ML estimates (not calculations):

With ML-r2SCAN, we obtain for Hf₆FeGe₅Te₈ (R3̄) a shear modulus of 45.9 GPa.
Calculations on amorphous As24Ge16S60 with ML-r2SCAN+D3 (remark: a learned potential made the glass) yield an estimated gap without tail states of 2.25 eV.